None of the values below was calculated or measured; each is a machine-learned estimate of what the named method would yield. Some random noise has been added.

Modelling one In atom in place of a host Si atom at the interface between YIr and Si(001) (remark: an idealized interface) with ML-estimated r2SCAN, one finds that the segregation energy (negative when the best interface site is more stable than a site inside the semiconductor) is -1.6 eV.
Evaluating the neutral-pair binding energy (positive when the pair is more stable than its separate neutral parts) for Cl at an interstitial site and the Fe-on-Ge substitution side by side in rutile GeO2 with ML-estimated HSE06 gives about 1.4 eV.
Our ML-estimated HSE06 estimate of the binding energy (separated minus paired, all defects neutral) for substitutional Sr and the Li_i defect on neighbouring sites in germanium is about 2.0 eV.
Modelling Mo on the Ti sublattice and the Au interstitial in adjacent positions in the rutile TiO2 lattice with ML-estimated HSE06, one finds that the defect binding energy (pair and separate parts all uncharged, positive means bound) is 0.0 eV.
In the case of the F-on-Ge substitution as a nearest neighbour of substitutional O on the Si site in SiGe, ordered as zinc blende (the real alloy is random), the pair binding strength (energy by which the neutral pair lies below its separate neutral constituents) from ML-estimated HSE06 is about 1.84 eV.
